Properties predicted by machine learning for known or invented materials (not simulated directly):

compound, symmetry, functional, remark, result
P4/nmm LaOF(100) on Ia-3 Ho2O3(100), -, ML-r2SCAN+rVV10 with HSE06 band edges, 4f levels left out, electron barrier from the substrate into the film 0.75 eV
Ba2Cu4Ga5, Fmmm, ML-r²SCAN, -, total DOS at the Fermi energy calculated with SOC 0.377 per eV per atom
BaCu2Si2, I4/mmm, ML-r²SCAN, -, elastic tensor component C44 58.8 GPa
Fe2OF4, Amm2, ML-r2SCAN+U shifted to the HSE06 gap, -, static refractive index n(0) 1.72
LaMgCuAl2, I-4m2, ML-r²SCAN, -, spectral width of the hyperbolic regime 0.000 eV
Ni6IrZn2, C2/m, ML-r²SCAN, -, energy of formation including the spin-orbit interaction -0.06 eV atom⁻¹
SrCaAs2O7, P-1, ML-r²SCAN, -, mean atomic volume 14.1 Å³ per atom
SrSb, Pm-3m, ML-r²SCAN, -, imaginary part of the dielectric constant due to interband transitions at 1 eV 1.43